Estimated by a model fitted to DFT

Task: estimate the ML-HSE06 result for a Te_O substitution beside F at an O site in HfZrO4 (Pc) (an ordered alloy) (remark: shallow levels aren't counted).
Answer: (+3/+1) level measured from the valence band maximum 1.84 eV

Task: estimate the estimated HSE06 result for the Al_Si-O_i complex in alpha-quartz SiO2 (P3221).
Answer: binding energy for Al_Si(0) + O_i(0) → Al_Si–O_i(0) 1.67 eV

Task: estimate the estimated HSE06 result for a complex of a Ga_Zr substitution and an In atom occupying a Zr site in monoclinic ZrO2.
Answer: energy gain upon Ga_Zr(-1) + In_Zr(-1) → Ga_Zr–In_Zr(-2) -0.02 eV

Q: What does ML-estimated HSE06 give for phosphorus replacing an oxygen atom paired with a strontium atom occupying a hafnium site in HfO2 (Pca21) (remark: shallow levels aren't counted)?
A: The ε(-1/-3) − E_V is 3.21 eV.